stack with a mixed oxide of samarium (75%) and holmium (25%) between amorphous SiO2 and amorphous HfO2; ML-r2SCAN (remark: a learned potential made the glass; this method failed a lab check; the HfO2 is largely crystalline); V_th shift: -0.462 V
stack with a mixed oxide of sodium (50%) and niobium (50%) between amorphous SiO2 and amorphous HfO2; ML-r2SCAN (remark: a learned potential made the glass; this method failed a lab check; the HfO2 is largely crystalline); V_th shift: -1.029 V
amorphous SiO2/HfO2 with an oxide layer of 50% Sr and 50% Be; ML-r2SCAN (remark: a learned potential made the glass; this method failed a lab check; the HfO2 is largely crystalline); V_th shift: -0.660 V
amorphous SiO2/HfO2 with an oxide layer of 50% Ge and 50% Mo; ML-r2SCAN (remark: a learned potential made the glass; this method failed a lab check; the HfO2 is largely crystalline); V_th shift: -0.189 V
stack with a mixed oxide of barium (75%) and boron (25%) between amorphous SiO2 and amorphous HfO2; ML-r2SCAN (remark: a learned potential made the glass; this method failed a lab check; the HfO2 is largely crystalline); V_th shift: -1.221 V
amorphous SiO2/HfO2 with an oxide layer of 75% Sr and 25% Te; ML-r2SCAN (remark: a learned potential made the glass; this method failed a lab check; the HfO2 is largely crystalline); V_th shift: -1.024 V
stack with a mixed oxide of radium (75%) and calcium (25%) between amorphous SiO2 and amorphous HfO2; ML-r2SCAN (remark: a learned potential made the glass; this method failed a lab check; the HfO2 is largely crystalline); V_th shift: -1.119 V
stack with a mixed oxide of silver (50%) and yttrium (50%) between amorphous SiO2 and amorphous HfO2; ML-r2SCAN (remark: a learned potential made the glass; this method failed a lab check; the HfO2 is largely crystalline); V_th shift: -0.855 V
AlO_x-inserted amorphous SiO2/HfO2 at a cation dose of 10.9×10¹⁴ cm⁻²; ML-r2SCAN (remark: a learned potential made the glass; this method failed a lab check; the HfO2 is largely crystalline); V_th shift: 0.200 V
stack with a mixed oxide of polonium (75%) and indium (25%) between amorphous SiO2 and amorphous HfO2; ML-r2SCAN (remark: a learned potential made the glass; this method failed a lab check; the HfO2 is largely crystalline); V_th shift: -0.718 V
stack with a mixed oxide of aluminum (50%) and rubidium (50%) between amorphous SiO2 and amorphous HfO2; ML-r2SCAN (remark: a learned potential made the glass; this method failed a lab check; the HfO2 is largely crystalline); V_th shift: -1.023 V
stack with a mixed oxide of europium (50%) and radium (50%) between amorphous SiO2 and amorphous HfO2; ML-r2SCAN (remark: a learned potential made the glass; this method failed a lab check; the HfO2 is largely crystalline); V_th shift: -0.863 V
amorphous SiO2/HfO2 with an oxide layer of 75% Lu and 25% Mg; ML-r2SCAN (remark: a learned potential made the glass; this method failed a lab check; the HfO2 is largely crystalline); V_th shift: -0.264 V
stack with a mixed oxide of vanadium (75%) and ytterbium (25%) between amorphous SiO2 and amorphous HfO2; ML-r2SCAN (remark: a learned potential made the glass; this method failed a lab check; the HfO2 is largely crystalline); V_th shift: -0.154 V
stack with a mixed oxide of gallium (50%) and technetium (50%) between amorphous SiO2 and amorphous HfO2; ML-r2SCAN (remark: a learned potential made the glass; this method failed a lab check; the HfO2 is largely crystalline); V_th shift: -0.064 V
amorphous SiO2/HfO2 with an oxide layer of 75% Nb and 25% Pm; ML-r2SCAN (remark: a learned potential made the glass; this method failed a lab check; the HfO2 is largely crystalline); V_th shift: -0.231 V
stack with a mixed oxide of uranium (75%) and aluminum (25%) between amorphous SiO2 and amorphous HfO2; ML-r2SCAN (remark: a learned potential made the glass; this method failed a lab check; the HfO2 is largely crystalline); V_th shift: -0.115 V
stack with a mixed oxide of silver (75%) and beryllium (25%) between amorphous SiO2 and amorphous HfO2; ML-r2SCAN (remark: a learned potential made the glass; this method failed a lab check; the HfO2 is largely crystalline); V_th shift: -0.816 V
stack with a mixed oxide of boron (50%) and beryllium (50%) between amorphous SiO2 and amorphous HfO2; ML-r2SCAN (remark: a learned potential made the glass; this method failed a lab check; the HfO2 is largely crystalline); V_th shift: 0.005 V
GdO_x-inserted amorphous SiO2/HfO2 at a cation dose of 10.9×10¹⁴ cm⁻²; ML-r2SCAN (remark: a learned potential made the glass; this method failed a lab check; the HfO2 is largely crystalline); V_th shift: -0.446 V
stack with a mixed oxide of lithium (75%) and molybdenum (25%) between amorphous SiO2 and amorphous HfO2; ML-r2SCAN (remark: a learned potential made the glass; this method failed a lab check; the HfO2 is largely crystalline); V_th shift: -0.866 V
stack with a mixed oxide of zirconium (75%) and barium (25%) between amorphous SiO2 and amorphous HfO2; ML-r2SCAN (remark: a learned potential made the glass; this method failed a lab check; the HfO2 is largely crystalline); V_th shift: -0.530 V
stack with a mixed oxide of polonium (75%) and europium (25%) between amorphous SiO2 and amorphous HfO2; ML-r2SCAN (remark: a learned potential made the glass; this method failed a lab check; the HfO2 is largely crystalline); V_th shift: -0.819 V
stack with a mixed oxide of lead (75%) and niobium (25%) between amorphous SiO2 and amorphous HfO2; ML-r2SCAN (remark: a learned potential made the glass; this method failed a lab check; the HfO2 is largely crystalline); V_th shift: -0.725 V